orthorhombic HfYB4 in Pmma; ML-r2SCAN meta-GGA; C12 79 GPa
Cu2CdGeS4 in Pmn21, (120) surface, from the bulk band edges; ML-HSE06 hybrid DFT; electron affinity 4.1 eV